Estimates, from a fitted model

For each compound: ML-estimated band gap [electron volts]; ML-estimated Debye temperature [kelvin]; ML-estimated ΔH_f [eV atom⁻¹]; ML-estimated average volume per atom [Å³]; ML-estimated thermal conductivity κ [W/(m K)]
LiYW<sub>0.12</sub>Mo<sub>1.88</sub>O<sub>8</sub> (P-1) = 3.68 370 -2.5 12.84 2.88
CsTi<sub>0.25</sub>S<sub>1.75</sub>O<sub>6</sub> = 3.32 270 -1.9 16.25 1.60
Ag<sub>3</sub>SBr<sub>0.4</sub>I<sub>0.6</sub> = 1.01 140 -0.21 22.9 0.235
Ba<sub>4</sub>Ti<sub>2</sub>S<sub>4</sub>I<sub>5</sub> = 1.54 170 -1.9 32.8 0.66
Pr<sub>2</sub>Mg<sub>0.97</sub>Cu<sub>0.03</sub>IrO<sub>6</sub> = 0.75 410 -2.8 12.22 3.56
Nb3F0.08Br7.92 = 0.42 180 -1.1 25.7 1.24
Li<sub>2</sub>MgHf<sub>3</sub>Se<sub>8</sub> = 1.61 220 -1.5 23.2 1.34
K<sub>0.5</sub>Ge<sub>0.94</sub>Sb<sub>0.06</sub>Sn<sub>1.75</sub>S<sub>4</sub> = 2.01 210 -0.58 25.9 0.79
VBi<sub>0.8</sub>La<sub>0.2</sub>S<sub>2</sub>O<sub>8</sub> = 2.20 350 -1.8 13.25 1.74
Zn0.7Hg0.3S = 2.28 260 -0.76 21.2 1.78
H2BaCo(PO4)2 = 4.10 400 -2.3 11.65 2.04
MgSmB<sub>5</sub>O<sub>10</sub> = 7.26 710 -3.0 9.24 5.0
Na<sub>2</sub>Cd<sub>2</sub>Se<sub>3</sub> = 2.12 200 -0.9 25.7 1.01
Ba<sub>2</sub>Te<sub>2</sub>Pd<sub>3</sub> = 1.37 180 -1.1 27.1 2.50
Ca<sub>2</sub>NdGaSe<sub>5</sub> (Cmc2<sub>1</sub>) = 2.25 250 -1.8 25.4 0.88
CsI<sub>0.04</sub>Br<sub>0.96</sub> = 6.88 140 -2.1 40.4 0.82
NaH<sub>3</sub>S<sub>0.9</sub>Se<sub>0.1</sub>O<sub>5</sub> (Cc) = 6.39 350 -1.4 10.81 1.10
RbIn5S8 = 2.19 220 -0.9 23.8 1.41
VSeS<sub>3.96</sub>O<sub>0.04</sub> = 1.13 210 -0.49 22.1 2.16
H<sub>1.9</sub>O<sub>0.1</sub> = 12.13 170 -0.04 11.16 3.20
Sm<sub>2</sub>MgSe<sub>4</sub> = 2.28 220 -1.9 27.9 1.88
Sr<sub>0.97</sub>Ba<sub>0.03</sub>Se (Fm-3m) = 3.90 260 -2.3 30.6 5.8
Al<sub>0.94</sub>In<sub>0.06</sub>Sb (F-43m) = 1.62 290 -0.24 29.2 18.3
Na<sub>3</sub>CoGe<sub>6</sub>P<sub>6</sub> = 1.25 320 -0.30 20.8 2.83